# Learned estimates of DFT results for possibly hypothetical materials (not simulated directly)

When CsF (space group No. 62) is calculated with ML-r2SCAN, quasi-harmonic to first order, the average linear CTE at room temperature (r2SCAN) is 29.6 ppm/K.
We ran ML-r2SCAN with HSE06 band edges on the NiSb–H-terminated diamond (111) interface (remark: this method failed a lab check) and found that its barrier height ΦBn is 4.91 eV.
We ran ML-DFT-r2SCAN on Zr7Mn21Ga4Mo5Rh28 (space group No. 166) and found that its intrinsic resistivity at 300 K is 79 micro-ohm cm.
We ran ML-DFT-HSE06 on Ba2YNd3O8(1 0 3) surface (space group No. 123) (from the bulk band edges) (remark: 4f levels left out) and found that its ionisation energy is 4.64 eV.
When a C atom occupying a Bi lattice site (C_Bi) in Bi25YO39 (space group No. 1) is calculated with ML-r2SCAN with HSE06 band edges (remark: further charges may be stable), the ε(−1/0) − Ev is 2.22 eV.
When Ca4AgSb (space group C2/c) is calculated with ML-DFT-r2SCAN, the estimated E_gap is 0.00 eV.
When SrCa2As2 (space group No. 164) is calculated with ML-DFT-r2SCAN, the bulk elastic modulus is 40.3 GPa.
When SrCa26F54 (space group No. 225) is calculated with ML-DFT-r2SCAN (remark: without LO-TO splitting), the highest-frequency Γ mode without LO–TO splitting is 450 cm⁻¹.
When the crystalline ReWN2/amorphous Al2O3 interface, interfacial oxygen 7 nm⁻² is calculated with ML-DFT-r2SCAN (remark: a learned potential made the glass), the unrelaxed interfacial separation energy per unit area is 2.92 J/m^2.
When ordered Ba0.5Sr0.5TiS3(1 0 0) surface (space group No. 107) is calculated with an ML model of the study of adsorption in HSE06 (starting from r2SCAN's structures), the CO adsorption energy (HSE06) is -0.41 eV.
We ran ML-HSE06 + spin-orbit coupling on the In0.125Al0.0625Ga0.8125As/AlAsP (P content 75%) heterojunction on GaAs(001) (remark: this method failed a lab check) and found that its conduction band discontinuity ΔEc (positive if higher in AlAs0.25P0.75) is -0.15 eV.
We ran ML-r2SCAN+U on Ba3ScRhS2O3(10-13) surface (space group No. 194) and found that its ionisation energy is 2.44 eV.